Al2O2Te (I4/mmm) by ML-DFT-r2SCAN -> ε∞ (r2SCAN) 7.16